Properties predicted by machine learning for possibly hypothetical materials

We ran ML-DFT-r2SCAN on BeZnSi2P4 (I-4) and found that its static k value is 10.6.

When the junction between In<sub>0.0625</sub>Ga<sub>0.9375</sub>As<sub>0.8125</sub>P<sub>0.1875</sub> and Al<sub>0.8125</sub>Ga<sub>0.1875</sub>As<sub>0.125</sub>P<sub>0.875</sub> grown on GaAs<sub>0.75</sub>P<sub>0.25</sub>(001) is calculated with ML-HSE06 with spin–orbit coupling (remark: this method failed a lab check), the conduction band lineup (Al<sub>0.8125</sub>Ga<sub>0.1875</sub>As<sub>0.125</sub>P<sub>0.875</sub> measured from In<sub>0.0625</sub>Ga<sub>0.9375</sub>As<sub>0.8125</sub>P<sub>0.1875</sub>) is -0.27 eV.

We ran ML-DFT-r2SCAN on AgCrSiS<sub>4</sub> (I2<sub>1</sub>2<sub>1</sub>2<sub>1</sub>) and found that its conduction-band effective mass is 1.88 m₀.

When Sr3ON4 (I4/mmm) is calculated with ML-r²SCAN+rVV10, the effective hole mass is 1.26 m₀.